Estimates, from a fitted model

Columns: ML-estimated bandgap [eV]; ML-estimated formation enthalpy [eV/atom]; ML-estimated shear modulus μ [GPa]
Li0.05Na0.95Cl (#225) 8.33, -2.1, 14
FeISe 1.46, -0.35, 13
Nd2NiGe4O12 3.97, -2.4, 48
Na0.85K0.15Zn2BBr2O3 (R32) 5.85, -2.0, 13
BaTe0.96Se0.04 3.21, -2.0, 19
Cs2KFe0.6Tb0.4Cl6 2.70, -2.1, 9
MnO2(SBr)2 2.88, -1.0, 10
Rb2LiTa0.02Nb0.98S4 3.03, -1.4, 8
Co2P3H3ZnO9 3.85, -1.8, 30
CsMn2Cl3 2.64, -1.5, 9
SrTa2V2S11 0.70, -1.1, 20
AgZnAsS3 2.12, -0.41, 18
AlAg9Se6 0.93, -0.28, 13
RbPS3 2.88, -0.8, 6.5
NaSi2P3 1.98, -0.41, 25
Sb0.51Bi0.49SeI 1.42, -0.32, 11
SrGeN2 3.36, -0.79, 50
Sr3P2Se3.88S0.12O16 5.00, -2.1, 25
NiS0.75Se0.25 0.12, -0.47, 47
InP0.95Sb0.05 1.23, -0.33, 33
SrZnSF 3.03, -2.5, 35
Ge0.35Pb0.65Se 0.44, -0.42, 20
Ag0.96Au0.04AlO2 3.07, -2.2, 68
ZnAg2GeS4 2.54, -0.49, 20